# ML estimates for possibly hypothetical materials

- Rb₂Sb₄S₇ [R-3m]: ML-r2SCAN lattice vibrational free energy at 600 K -193 meV per atom
- BiAlTeS₂ [R3m]: ML-r²SCAN+rVV10 lattice vibrational free energy at 600 K -166 meV per atom
- YEuO(BO₃) [Pnma]: ML-r2SCAN lattice vibrational free energy at 600 K -39 meV per atom
- Pa8Cd3HgO24 [C2/c]: ML-r2SCAN lattice vibrational free energy at 600 K -83 meV per atom
- ordered Hg₀.₇₅Mg₀.₂₅Te [I-42m]: ML-r²SCAN+rVV10 lattice vibrational free energy at 600 K -264 meV per atom
- barium lanthanum lutetium oxide Ba₂LaLuO₅ [P6₃]: ML-r2SCAN lattice vibrational free energy at 600 K -126 meV per atom
- Ba6Pb3Se4S8 [R3m]: ML-r²SCAN+rVV10 lattice vibrational free energy at 600 K -209 meV per atom
- Mg6Co2NiF18 [P21]: ML-r²SCAN+U lattice vibrational free energy at 600 K -59 meV per atom
- Rb₂AgSbCl₆ [Fm-3m]: ML-r²SCAN+rVV10 lattice vibrational free energy at 600 K -252 meV per atom
- Sr2LaScO5 [P4/mmm]: ML-r2SCAN lattice vibrational free energy at 600 K -99 meV per atom
- Y5CoCuO8 [P3m1]: ML-r2SCAN lattice vibrational free energy at 600 K -76 meV per atom
- indium iron cobalt oxide InFeCo₃O₈ [R-3m]: ML-r²SCAN+U lattice vibrational free energy at 600 K -14 meV per atom
- lanthanum indium aluminum arsenide LaIn₂AlAs₄ [I-42m]: ML-r²SCAN+rVV10 lattice vibrational free energy at 600 K -180 meV per atom
- silver scandium selenide AgSc₅Se₈ [P-42m]: ML-r²SCAN+rVV10 lattice vibrational free energy at 600 K -171 meV per atom
- zirconium vanadium sulfide ZrV₂S₇ [Pa-3]: ML-r2SCAN lattice vibrational free energy at 600 K -111 meV per atom
- aluminum vanadium telluride AlV₂Te₄ [Fd-3m]: ML-r²SCAN+rVV10 lattice vibrational free energy at 600 K -179 meV per atom